Approximate values from a learned model for real and hypothetical materials (not first-principles results)

[ML-r²SCAN and HSE06] BaTiGeO₅ (#15): ε(0) = 40.4
[ML-r²SCAN] La2ZrBeZn2TeO11 (P21): isotropic average of the lattice thermal conductivity tensor at room temperature without isotopic disorder (phonon Boltzmann equation, r2SCAN meta-GGA) = 2.57 W m⁻¹ K⁻¹
[ML-r²SCAN+rVV10] LaHBrCl (#186): effective hole mass = 3.07 m_e
[ML-HSE06 + SOC] interface of In₀.₈₁₂₅Ga₀.₁₈₇₅As₀.₀₆₂₅P₀.₉₃₇₅ with Al₀.₈₇₅In₀.₁₂₅As, pseudomorphic on GaP(001) (remark: this method failed a lab check): hole barrier from In₀.₈₁₂₅Ga₀.₁₈₇₅As₀.₀₆₂₅P₀.₉₃₇₅ into In₀.₁₂₅Al₀.₈₇₅As = 0.10 eV
[ML-r²SCAN] CaSnTe2 (C2/m), neutral Te vacancy, Te-rich: formation energy = 2.84 eV
[ML-r²SCAN+rVV10] RbSrLiSnCl₆ (#146): electron effective mass = 1.27 m_e
[ML-HSE06] AlIrSe3 (R-3), (2-1-16) surface, from the bulk band edges: ionisation energy = 5.84 eV
[ML-r²SCANh] MgZn₂Te₃ (#9), neutral Te vacancy defect (Vac_{Te}), Te-rich chemical potentials: formation energy = 3.60 eV